- bilayer of MgBr2: ML-r2SCAN+rVV10 (remark: this method failed a lab check) interfacial work of separation 0.17 J/m2
- Sr4NbVO8 (Cmmm, #65): ML-r2SCAN+U modulus of elasticity in shear 73 GPa
- amorphous Si–W–Al–O–N (19.7 at.% Si, 12.1 at.% W, 2.8 at.% Al, 36.6 at.% O and 28.8 at.% N): ML-r2SCAN with HSE06's shift (remark: a learned potential made the glass; this method failed a lab check) estimated Tauc optical gap 3.5 eV
- amorphous Si–Mg–O–N (33.7 at.% Si, 4.6 at.% Mg, 41.4 at.% O and 20.4 at.% N): an ML model of a learned potential density ρ 2.6 g/cc
- Bi4Ge3O12 (I-43d, #220), Sb_Ge: ML-DFT-HSE06 (remark: further charges may be stable) (+/0) defect level above the top of the valence band 2.9 eV
- V2Fe2CoTe10 (Cm, #8): ML-r2SCAN+rVV10 unscreened plasma frequency 1.6 eV
- LiRb4KSb2 (P-6m2, #187): ML-r2SCAN+rVV10 average electron effective mass 0.19 mₑ
- Cu3GaAl2S6 (C2, #5), V_Al, in the growth limit that most favours this defect: ML-r2SCAN with HSE06 band edges (remark: further charges may be stable) defect formation energy with E_F halfway between the VBM and CBM 1.1 eV
- a-Al0.5Ti0.5O1.07N0.46/4H-SiC insulator-semiconductor interface: ML-r2SCAN with hybrid band edges (remark: a learned potential made the glass; this method failed a lab check) ΔE_c (Al0.5Ti0.5O1.07N0.46 minus 4H-SiC) -0.5 eV
- Dy6Zr3Te10Se5 (Pm, #6): ML-DFT-r2SCAN effective mass of holes 0.4 mₑ
- CdAl4P4Se (I-4, #82): ML-G0W0 with spin-orbit coupling estimated VBM–CBM gap 2.8 eV
- wakefieldite (YVO4), Y vacancy migration, ion charge: 3, path: the easiest: ML-r2SCAN on a learned potential's paths diffusion barrier 2.4 eV
- Zn2GeN2 (Pm, #6): ML-DFT-r2SCAN unscreened plasma frequency 2.1 eV
- Mn3Cr2Sn(PO4)6 (P1, #1): ML-r2SCAN+U estimated VBM–CBM gap 0.3 eV
- CsSbUO6 (Imma, #74), (101) slab: ML-DFT-r2SCAN ionization potential 4.9 eV
- Ni3Pt3Ir2 (Pmmm, #47): ML-DFT-r2SCAN estimated VBM–CBM gap 0.0 eV
- AlN(000-1) contacted by Rh2Sb: ML-DFT-r2SCAN energy per unit interface area 2.2 J/m2
- β-AlIn0.5Ga0.5O3/β-Al0.5Ga1.5O3 interface, pseudomorphic on β-Al1.25In0.25Ga0.5O3(001): an ML model of a dielectric-dependent hybrid + spin-orbit coupling (remark: this method failed a lab check) conduction band lineup (β-Al0.5Ga1.5O3 measured from β-AlIn0.5Ga0.5O3) 0.3 eV
- MoP(0001) on top of BaAl2Te4(100): ML-r2SCAN+rVV10 with HSE06 band edges (remark: this method failed a lab check) Φ_Bn 0.7 eV
- Al7Ge2 (R-3m, #166): ML-DFT-r2SCAN compression modulus 82 GPa
- NbSe2 contact to 1L MoSi2N4: ML-r2SCAN+rVV10 with HSE06 band edges (remark: this method failed a lab check) Φ_Bn 1.9 eV
- Mg3BeS4 (Cc, #9), substitutional vanadium on the Be site: ML-r2SCAN with HSE06 band edges (remark: further charges may be stable) (+/0) defect level above the top of the valence band 2.4 eV
- InAs/Al0.125Ga0.875As interface, pseudomorphic on InAs(001): ML-HSE06 + spin-orbit coupling (remark: this method failed a lab check) valence band lineup (InAs measured from Al0.125Ga0.875As) -0.3 eV
- TaNiP (Pnma, #62), (001) slab: ML-DFT-r2SCAN work function Φ 4.4 eV